Sr4CrAuO8 [P6_3/mmc] was studied in ML-r2SCAN+U (remark: without LO-TO splitting), where its ω_max(Γ) equals 778 1/cm.
Within ML-PBEsol + SOC, LaBiTe [P4/nmm] is found to have a bulk resistivity at room temperature of 32.8 μΩ cm.